# Estimates from a network trained on simulations (not simulated directly)

nickel zinc phosphide Ni6ZnP [No. 166], (0001) facet
functional: ML-r2SCAN+rVV10
work function Φ: 5.03 eV

a-Al2O3/largely disordered lanthanum interface
functional: ML-r²SCAN
remark: a learned potential made the glass
unrelaxed work of separation: 3.67 J m-2

barium aluminum hafnium oxide Ba3Al2HfO8 [No. 164], T = 300 K
functional: ML-r²SCAN
kL (no isotope scattering): 2.36 W/m-K

KAgCO3 [Ibca]
functional: ML-HSE06
electronic dielectric constant: 2.85

a-(SnO2)0.71(TiO2)0.18(ZnO)0.11
functional: ML-r2SCAN+rVV10
remark: a learned potential made the glass
mass density: 6.10 g/cc

CoOs4Ga2 intermetallic [No. 166], (0001) facet
functional: ML-r²SCAN
work function Φ: 4.81 eV

Ta2W7 [P-1]
functional: ML-r²SCAN
K0: 292 GPa

TlCaF3 [Cmmm]
functional: ML-r2SCAN+U
remark: without LO-TO splitting
highest-frequency Γ mode without LO–TO splitting: 419 cm-1

AlN (aluminium nitride) [No. 136], Zr substitutional on Al
functional: ML-r2SCAN with HSE06 band edges
remark: further charges may be stable
ε(0/+1) − Ev: 4.41 eV

B7 Cl1 Cu1 H7 O6 [No. 2]
functional: ML-r2SCAN+rVV10
mh: 11.6 mₑ

Pd2PtZn intermetallic [No. 123]
functional: ML-r²SCAN
estimated bandgap: 0.00 eV

calcium zinc arsenide CaZn2As2 [No. 164], (0001) facet, from the bulk band edges
functional: ML-HSE06
E_vac − E_VBM: 4.66 eV

a-SiO2/a-HfO2 (oxide layer: 75% Na + 25% Te)
functional: ML-r²SCAN
remark: a learned potential made the glass; this method failed a lab check; the HfO2 is largely crystalline
Vt shift: -1.372 V

Fm-3m sodium iodide (100) covered by Im-3m molybdenum(110)
functional: ML-r2SCAN+rVV10
remark: this method failed a lab check
work of separation (WoS): 0.69 J m-2

amorphous Hf64Al30Si6 oxide
functional: ML-r2SCAN+rVV10
remark: a learned potential made the glass
mass density: 7.56 g/cc

P-43m copper tantalum selenide (110)/I-43d Sc4C3(100) junction
functional: ML-r2SCAN+rVV10 with HSE06 band edges
VBO (Cu3TaSe4 − Sc4C3): -1.57 eV

LiAlS2 (lithium aluminum disulfide) [No. 122], native S interstitial
functional: ML-HSE06
remark: further charges may be stable
ε(0/+1) − Ev: 0.75 eV

ML α-In2Se3 (octahedral indium down)/bismuth(01-12) interface
functional: ML-r2SCAN+rVV10 with HSE06 band edges
remark: this method failed a lab check
electron barrier height: -0.43 eV

alpha-elemental chromium, dilute Cu impurity
functional: ML-r²SCAN
heat of solution ΔH_sol from the pure element: 0.90 eV

nickel zinc palladium fluoride NiZnPdF6 [No. 163]
functional: ML-r2SCAN and HSE06
electronic dielectric constant: 2.66

As1 C2 Se1 Ti4 [No. 187], (0001) facet
functional: ML-r²SCAN
work function Φ: 5.26 eV

Ca2AlSn intermetallic [No. 11], (010) facet
functional: ML-r²SCAN
work function Φ: 2.95 eV

La2NiPt4Sn3 intermetallic [No. 115]
functional: ML-r²SCAN
formation energy per atom: -0.83 eV/atom

a-Si28C72 (at.%, 1.357 g/cc)
functional: ML-r2SCAN+rVV10
remark: a learned potential made the glass
formation energy per atom: 0.57 eV/atom

cerium zirconium oxide CeZr11O24 [No. 8]
functional: ML-r²SCAN
formation energy per atom: -3.72 eV/atom

Mo2CoOsSn2 [I-42d], (110) surface
functional: ML-r²SCAN
surface formation energy: 1.89 J m-2

F-43m zinc selenide (100) covered by I4/mcm dimolybdenum boride (001), fit 2
functional: ML-r2SCAN+rVV10 with HSE06 band edges
remark: this method failed a lab check
electron barrier height: 1.31 eV

bilayer AgI
functional: ML-r2SCAN+rVV10
remark: this method failed a lab check
reversible work of separation per unit interface area: 0.240 J m-2

a-Al2O3/WHf interface
functional: ML-r²SCAN
remark: a learned potential made the glass; this method failed a lab check
eWF: 3.71 eV

scandium monogermanide/zinc oxide (10-10)
functional: ML-r2SCAN with HSE06 band edges
remark: this method failed a lab check
electron barrier height: -0.30 eV

strontium zinc oxide Sr2ZnO3 [No. 71]
functional: ML-r²SCAN
shear modulus: 53 GPa

P2_1/m Ir4Si5(001) covered by I-4 Cu2ZnGeTe4(001)
functional: ML-r2SCAN+rVV10
remark: this method failed a lab check
work of separation (WoS): 1.75 J m-2